Note: every value here is a machine-learned estimate of the named method's result; none was calculated or measured. Some random noise has been added.

Here the neutral binding energy (referenced to the two isolated neutral defects, positive if pairing is favoured) for a single B atom replacing Ge next to a single Br atom replacing Ge in SiGe (F-43m) is given by surrogate HSE06 as 1.5 eV.
The surrogate r2SCAN result for the impurity-modified work of separation of Mo(110) bonded to rock salt-type ZrC(110) with Zr at a dose of 1.1e15 cm^-2 in between (remark: not checked against measurements) is about 3.45 J/m2.
For a system consisting of a substitutional Hf atom and Al on the Si sublattice on neighbouring sites in Si (Fd-3m), the surrogate HSE06 neutral binding energy (referenced to the two isolated neutral defects, positive if pairing is favoured) is about -0.1 eV.
For the neutral-pair binding energy (positive when the pair is more stable than its separate neutral parts) for a complex of Re occupying one Si site and the Ta_Si substitutional defect at nearest-neighbour separation in SiGe, the surrogate HSE06 value is 2.0 eV.
For reference, the surrogate r2SCAN segregation energy (best interface site versus semiconductor bulk, negative values favour pile-up) for Ge on a host lattice site at the interface of TiN on Si(110) (remark: an idealized interface) is about -0.1 eV.
Here the attachment energy (one extra neutral interstitial joining a neutral cluster, positive if bound) for an interstitial Na atom trapped by the vacancy-centred Si3V cluster in Ge (Fd-3m) is given by surrogate HSE06 as about 1.2 eV.
The surrogate r2SCAN interface segregation energy (lowest-energy interface site minus semiconductor bulk site) for Si at a site normally held by Ge at the interface that Ge(110) forms with V3Pt (remark: an idealized interface) is -0.16 eV.
The interstitial-to-cluster binding energy for a single Nb interstitial added to the N4V cluster in Si (remark: all defects neutral), according to surrogate HSE06, is 0.0 eV.
